Within ML-HSE06, LiTaCoGa (space group F-43m) is found to have an estimated energy gap of 1.56 eV.
Within ML-r²SCAN, amorphous Al59Si26Hf15 oxide (remark: a learned potential made the glass) is found to have an ε_s of 8.4.
Within ML-HSE06+SOC, the InSb0.125As0.875/Al0.125In0.875P heterojunction grown on InP(001) (remark: this method failed a lab check) is found to have a CBO (In0.875Al0.125P − InAs0.875Sb0.125) of 0.63 eV.
Within ML-r²SCAN+rVV10, WO3(001) with a Mo(110) overlayer (remark: this method failed a lab check) is found to have an ideal work of separation of 1.89 J/m².
the rhombohedral Sb2Te3(0001)/tetragonal Pb2ZrTiO6(110) [perovskite (100)] interface was studied in ML-r²SCAN+rVV10 with HSE06 band edges, where its VBO (Sb2Te3 − Pb2ZrTiO6) equals 0.89 eV.
Interstitial F (F_i) in monoclinic CAsOF7 (space group P2_1/m, no. 11) (in the growth that favours it most) was studied in ML-r²SCAN with HSE06 band edges (remark: further charges may be stable), where its formation energy (E_F = E_g/2) equals 1.56 eV.
Within ML-r²SCAN+rVV10, the (100) surface of POF (space group Pnma) is found to have an ionization potential of 6.64 eV.
Within ML-r²SCAN, crystalline Hf/a-HfSiO4 (remark: a learned potential made the glass; this method failed a lab check) is found to have an effective work function of the metal on the dielectric of 3.88 eV.
Within ML-r²SCAN, hafnium-zirconium-cobalt glass (74 at.% Hf, 13 at.% Zr and 13 at.% Co) (remark: a learned potential made the glass) is found to have a formation energy of 0.02 eV atom⁻¹.
triclinic KVInO4 (space group P-1, no. 2) was studied in ML-HSE06, where its estimated energy gap equals 2.69 eV.
Within ML-r²SCAN with HSE06 band edges, interstitial Be (Be_i) in tetragonal CdBeSe2 (space group I-42d, no. 122) (in the growth that favours it most) (remark: further charges may be stable) is found to have a formation energy (E_F = E_g/2) of 2.15 eV.
Zn22.8Ge8W4.8Y4.4O59.9 glass was studied in ML-r²SCAN with HSE06's shift (remark: a learned potential made the glass; this method failed a lab check), where its estimated Tauc gap equals 3.84 eV.